Estimated by a model fitted to DFT

| Formula | Symmetry | Case | Method | Result |
|---|---|---|---|---|
| orthorhombic HfO₂ | Pca2₁, orthorhombic | K_Hf–Ta_Hf pair | estimated DFT-HSE06 | pair binding energy for (K_Hf-Ta_Hf)[0] from K_Hf[−1] + Ta_Hf[+1] (positive if bound) 0.55 eV |
| monoclinic HfO₄Zr | Pc, monoclinic | Ag_Zr–V_O pair, alloy with ordered site occupancy | surrogate DFT-HSE06 | pair binding energy for Fermi level at the host's own trapped hole's level (positive if bound) 0.94 eV |
| c-BN | - | W_B–Naᵢ pair | estimated DFT-HSE06 | pair binding energy for (W_B-Naᵢ)[0] from W_B[−1] + Naᵢ[+1] (positive if bound) 2.07 eV |
| Si | - | Se_Si–Liᵢ pair | estimated DFT-HSE06 | pair binding energy for neutral defects (positive if bound) 0.54 eV |